Surrogate-model predictions

Pnma GdAlO3(100) on Fm-3m PbS(110) was studied in ML-predicted r2SCAN+rVV10, where its ideal work of separation equals 0.59 J m⁻².
R-3m LiPb(11-20) on P21/c As2Se3(010) was studied in ML-predicted r2SCAN+rVV10 (remark: this method failed a lab check: work of separation), where its ideal work of separation equals 0.54 J m⁻².
Sr₂PdO₃(001) with a β-W(111) overlayer was studied in ML-predicted r2SCAN+rVV10 (remark: this method failed a lab check: work of separation), where its ideal work of separation equals 2.31 J m⁻².
Within ML-predicted r2SCAN+rVV10, MgTe₂(110) with a KZnF₃(100) overlayer is found to have an ideal work of separation of 0.63 J m⁻².
RbHoS₂(112̄0) with a Na₂HgO₂(110) overlayer was studied in ML-predicted r2SCAN+rVV10, where its ideal work of separation equals 0.53 J m⁻².
Within ML-predicted r2SCAN+rVV10, Pm-3m YbIn(110) on Pnnm NiSb2(101) is found to have an ideal work of separation of 1.7 J m⁻².
Within ML-predicted r2SCAN+rVV10, MgCN₂(011̄2) with a Ti₂GaN(0001) overlayer (remark: this method failed a lab check: work of separation) is found to have an ideal work of separation of 1.56 J m⁻².
SrSi₆N₈(100) with a BeS(100) overlayer was studied in ML-predicted r2SCAN+rVV10, where its ideal work of separation equals 2.76 J m⁻².
PbS(100) with a cubic GaN(110) overlayer was studied in ML-predicted r2SCAN+rVV10, where its ideal work of separation equals 0.85 J m⁻².
FeCo(110) with a Hf(101̄0) overlayer was studied in ML-predicted r2SCAN+rVV10, where its ideal work of separation equals 4.25 J m⁻².
Zr₃Te(110) with a Nb₃Pt(100) overlayer was studied in ML-predicted r2SCAN+rVV10, where its ideal work of separation equals 4.28 J m⁻².
Within ML-predicted r2SCAN+rVV10, Ni(111) on YSi(010) (remark: this method has passed no lab check, and failed one on pairs that react) is found to have an ideal work of separation of 3.06 J m⁻².
LaYO₃(100) with a Cu₃TaTe₄(110) overlayer was studied in ML-predicted r2SCAN+rVV10, where its ideal work of separation equals 0.9 J m⁻².
Within ML-predicted r2SCAN+rVV10, TiSi₂(111) (Fddd) with a V₅Si₃(100) overlayer is found to have an ideal work of separation of 4.28 J m⁻².
TaO₂(110) with a Ti₃AlC(110) overlayer was studied in ML-predicted r2SCAN+rVV10, where its ideal work of separation equals 3.65 J m⁻².
Ta₅Ge₃(110) with a Mn₂Au(001) overlayer was studied in ML-predicted r2SCAN+rVV10, where its ideal work of separation equals 3.72 J m⁻².
Na(110) on Si-terminated W₅Si₃(110) was studied in ML-predicted r2SCAN+rVV10 (remark: this method has passed no lab check, and failed one on pairs that react), where its ideal work of separation equals 1.29 J m⁻².
Y₃TaO₇(100) with a SrH₂(011) overlayer was studied in ML-predicted r2SCAN+rVV10, where its ideal work of separation equals 1.25 J m⁻².
Within ML-predicted r2SCAN+rVV10, Pm-3m CuAu3(111) on Pm-3m TiIr3(110) is found to have an ideal work of separation of 3.27 J m⁻².
Si(110) with a ZrSi₂(021) overlayer was studied in ML-predicted r2SCAN+rVV10 (remark: this method failed a lab check: work of separation), where its ideal work of separation equals 2.34 J m⁻².
CoGa(110) with a BaNb₇O₉(001) overlayer was studied in ML-predicted r2SCAN+rVV10, where its ideal work of separation equals 1.5 J m⁻².
Within ML-predicted r2SCAN+rVV10, Pd₄S(001) with a LaNi₂(100) overlayer is found to have an ideal work of separation of 3.93 J m⁻².
Within ML-predicted r2SCAN+rVV10, NbAs₂(201̄) with a TaC(100) overlayer is found to have an ideal work of separation of 1.44 J m⁻².
YSe(100) with a Cu(110) overlayer was studied in ML-predicted r2SCAN+rVV10, where its ideal work of separation equals 1.6 J m⁻².
ilmenite-type CaSnO₃(101̄4) with a Fe(100) overlayer was studied in ML-predicted r2SCAN+rVV10 (remark: this method failed a lab check: work of separation), where its ideal work of separation equals 1.83 J m⁻².
Within ML-predicted r2SCAN+rVV10, CuAu₃(110) with a Co₂FeSi(110) overlayer is found to have an ideal work of separation of 3.12 J m⁻².
Within ML-predicted r2SCAN+rVV10, Hf(0001) on ZnF₂(110) (remark: this method failed a lab check: a work of adhesion's change between two substrates) is found to have an ideal work of separation of 1.94 J m⁻².
CaZrO₃(100) with a Pd₃Te₂(010) overlayer was studied in ML-predicted r2SCAN+rVV10 (remark: this method failed a lab check: work of separation), where its ideal work of separation equals 1.03 J m⁻².
Within ML-predicted r2SCAN+rVV10, Y₃TaO₇(110) with an YOF(0001) overlayer is found to have an ideal work of separation of 1.64 J m⁻².
Within ML-predicted r2SCAN+rVV10, P6/mmm TaB2(0001) on Cmce KO(111) (remark: this method failed a lab check: work of separation) is found to have an ideal work of separation of 0.75 J m⁻².
Within ML-predicted r2SCAN+rVV10, Ccce AuSn4(001) on P63/mmc WSe2(0001) (remark: this method failed a lab check: work of separation) is found to have an ideal work of separation of 0.38 J m⁻².
Pm-3m TiRu(110) on P63/mmc GaS(0001) was studied in ML-predicted r2SCAN+rVV10 (remark: this method failed a lab check: work of separation), where its ideal work of separation equals 1.29 J m⁻².